Output of a DFT surrogate for possibly hypothetical materials (not first-principles results):

The (21-30) surface of TiRuC [P-62m] was studied in ML-r2SCAN meta-GGA, where its surface energy per unit area equals 2.75 J m-2.

Within ML-HSE06 hybrid DFT, Cu2VCs2Cl8 [P3m1, trigonal] is found to have a predicted electronic band gap of 1.09 eV.

Within ML-HSE06 hybrid DFT, Pb vacancy in LiPb2IO6 [C2/m] (remark: further charges may be stable) is found to have a (0/-) defect level above the top of the valence band of 0.58 eV.

Within ML-r²SCAN+rVV10, Ba2AgO2Br [R-3m] is found to have an effective mass of electrons of 0.94 m0.

the Sn0.0625Ge0.9375/In0.9375Al0.0625As0.4375P0.5625 interface, strained to Ge (110) was studied in ML-HSE06 with spin–orbit coupling (remark: this method failed a lab check), where its conduction band step from Ge0.9375Sn0.0625 to In0.9375Al0.0625As0.4375P0.5625 equals -0.09 eV.

SiGe covered by a-Si0.8Ga0.2O1.9 was studied in ML-r²SCAN with hybrid band edges (remark: a learned potential made the glass; this method failed a lab check), where its CBO (barrier for electrons) equals 2.63 eV.

Within ML-r2SCAN meta-GGA, ScSr3Si3Ge4 [C2/m, monoclinic] is found to have a bulk modulus K of 57 GPa.

WZrSc2O8 [I-4, tetragonal] was studied in ML-optB86b-vdW, where its E_f equals -3.22 eV per atom.

the GaSb (110)–Nb3Sn interface was studied in ML-r2SCAN meta-GGA, where its interface energy per unit area equals 0.70 J m-2.

the InAlAs2 (001)–OsO2 interface was studied in ML-r2SCAN meta-GGA, where its interface energy per unit area equals -3.01 J m-2.

Within ML-r²SCAN+rVV10, Fm-3m LaTe(100) on Pm-3n V3Sb(110) (remark: this method failed a lab check) is found to have a work of separation (WoS) of 2.29 J m-2.

Within ML-HSE06 on a learned potential's paths, C migration by the vacancy mechanism in CaSn(CO3)2 [P21212] (charge: 1, path: the easiest) is found to have a migration energy of 1.28 eV.

Within ML-r2SCAN meta-GGA, BeBaGeTeO7(001) [P-1, triclinic] is found to have a ΔE_O* (r2SCAN) of 3.43 eV.

CoRb2H4(201) [P42/mnm, tetragonal] (from the bulk band edges) was studied in ML-HSE06 hybrid DFT, where its ionization potential equals 4.07 eV.

La2SiO5 (−101) (X1 oxyorthosilicate structure) with a Nb (110) overlayer was studied in ML-r²SCAN+rVV10 (remark: this method failed a lab check), where its interfacial cleavage energy equals 1.43 J m-2.

Within ML-HSE06 hybrid DFT, Rb3LiP2O7 [C2221] is found to have an electronic contribution to the dielectric constant of 2.31.